{"compound": "BL VTe2", "method": "ML-r²SCAN+rVV10", "remark": "this method failed a lab check", "separation work [J/m2]": 0.36}
{"compound": "BL Zn2Tl2Se5", "method": "ML-r²SCAN+rVV10", "remark": "this method failed a lab check", "separation work [J/m2]": 0.34}
{"compound": "BL MoMnTeO6", "method": "ML-r²SCAN+rVV10", "remark": "this method failed a lab check", "separation work [J/m2]": 0.54}
{"compound": "BL Mg2Al2S5", "method": "ML-r²SCAN+rVV10", "remark": "this method failed a lab check", "separation work [J/m2]": 0.25}
{"compound": "BL BiTe2", "method": "ML-r²SCAN+rVV10", "remark": "this method failed a lab check", "separation work [J/m2]": 0.35}
{"compound": "BL CaHI", "method": "ML-r²SCAN+rVV10", "remark": "this method failed a lab check", "separation work [J/m2]": 0.23}
{"compound": "BL HfTeSe", "method": "ML-r²SCAN+rVV10", "remark": "this method failed a lab check", "separation work [J/m2]": 0.29}
{"compound": "BL CTe", "method": "ML-r²SCAN+rVV10", "remark": "this method failed a lab check", "separation work [J/m2]": 0.29}
{"compound": "bilayer NbTe2I2", "method": "ML-r²SCAN+rVV10", "remark": "this method failed a lab check", "separation work [J/m2]": 0.24}
{"compound": "bilayer Zr5P2Cl4", "method": "ML-r²SCAN+rVV10", "remark": "this method failed a lab check", "separation work [J/m2]": 0.30}
{"compound": "BL HfOCl2", "method": "ML-r²SCAN+rVV10", "remark": "this method failed a lab check", "separation work [J/m2]": 0.22}
{"compound": "BL AlI", "method": "ML-r²SCAN+rVV10", "remark": "this method failed a lab check", "separation work [J/m2]": 0.19}
{"compound": "BL VIrTe4", "method": "ML-r²SCAN+rVV10", "remark": "this method failed a lab check", "separation work [J/m2]": 0.41}
{"compound": "BL NbTe2", "method": "ML-r²SCAN+rVV10", "remark": "this method failed a lab check", "separation work [J/m2]": 0.45}
{"compound": "BL InSiS3", "method": "ML-r²SCAN+rVV10", "remark": "this method failed a lab check", "separation work [J/m2]": 0.24}
{"compound": "BL GdFBr2", "method": "ML-r²SCAN+rVV10", "remark": "this method failed a lab check", "separation work [J/m2]": 0.24}
{"compound": "BL Nb2AgTe4", "method": "ML-r²SCAN+rVV10", "remark": "this method failed a lab check", "separation work [J/m2]": 0.45}
{"compound": "BL MoCu2S4", "method": "ML-r²SCAN+rVV10", "remark": "this method failed a lab check", "separation work [J/m2]": 0.28}
{"compound": "BL TiNbSe4", "method": "ML-r²SCAN+rVV10", "remark": "this method failed a lab check", "separation work [J/m2]": 0.36}
{"compound": "bilayer Ta2Se3S10", "method": "ML-r²SCAN+rVV10", "remark": "this method failed a lab check", "separation work [J/m2]": 0.26}
{"compound": "bilayer NiS2", "method": "ML-r²SCAN+rVV10", "remark": "this method failed a lab check", "separation work [J/m2]": 0.45}
{"compound": "BL WPtCl5", "method": "ML-r²SCAN+rVV10", "remark": "this method failed a lab check", "separation work [J/m2]": 0.23}
{"compound": "BL PdInI", "method": "ML-r²SCAN+rVV10", "remark": "this method failed a lab check", "separation work [J/m2]": 0.30}
{"compound": "BL MgPTe3", "method": "ML-r²SCAN+rVV10", "remark": "this method failed a lab check", "separation work [J/m2]": 0.25}